Estimated by a model fitted to DFT

[ML-estimated DFT-HSE06] Si, defect pair of the vanadium interstitial and a phosphorus substitutional (remark: shallow levels aren't counted): double donor level (+2/+1) below E_c = 0.65 eV